Mg2Ag5Ga (space group Pbam, orthorhombic) by ML-r2SCAN => modulus of elasticity in shear 26.3 GPa
CuAuTi2 (space group Fm-3m, cubic) by ML-r2SCAN => modulus of elasticity in shear 42.3 GPa
Ca13Ga14 (space group C2/m, monoclinic) by ML-r2SCAN => modulus of elasticity in shear 27.5 GPa
Ca4ThN4 (space group R3m) by ML-r2SCAN => modulus of elasticity in shear 27.1 GPa
Ca2YRh9 (space group R-3m) by ML-r2SCAN => modulus of elasticity in shear 57 GPa
Ta5Nb5Cu4Ni4P8 (space group I4/m) by ML-r2SCAN => modulus of elasticity in shear 108 GPa
NbS2Br2 (space group P-1, triclinic) by ML-r2SCAN+rVV10 => modulus of elasticity in shear 15.9 GPa
Sr2Cu4ZnGe3 (space group P-4m2, tetragonal) by ML-r2SCAN => modulus of elasticity in shear 38.3 GPa
Ti11SiO24 (space group C2) by ML-r2SCAN+U => modulus of elasticity in shear 69 GPa
CaRhAl4 (space group Pmma) by ML-r2SCAN => modulus of elasticity in shear 56 GPa
CsLaZnSe3 (space group Cmcm, orthorhombic) by ML-r2SCAN+rVV10 => modulus of elasticity in shear 14.0 GPa
LiUCl6 (space group C2) by ML-r2SCAN+rVV10 => modulus of elasticity in shear 8.2 GPa